Crystal	Space group	System	Theory	Surface energy per unit area [J/m^2]
titanium niobium germanide TiNbGe	Cmcm, orthorhombic	(151) face	ML-r²SCAN	2.1